Task: estimate the ML-r2SCAN+rVV10 with HSE06 band edges result for R-3m CdCN2(11-20) on R-3 CaSnF6(11-20), fit 2.
Answer: valence offset (film less substrate) 5.40 eV

Q: What does ML-r²SCAN give for NiPtS₆N₆ [Fm-3m]?
A: The hole mass is 1.45 m_e.

Task: estimate the ML-r2SCAN with HSE06 band edges result for β-Ga₂O₃(-201) contacted by TiB₂ (remark: this method failed a lab check).
Answer: electron barrier -0.16 eV

Q: What does ML-r²SCAN give for Na2PdF4 [P21/c]?
A: The electronic permittivity is 2.38.